# Values estimated by a neural network for known or invented materials

[ML-HSE06] C9H7NSe [P212121]: predicted band gap = 3.69 eV